# Output of a DFT surrogate for known or invented materials

With ML-r²SCAN, we obtain for cadmium silicon diphosphide (100) (Pna2_1, orthorhombic) an IP of 5.57 eV.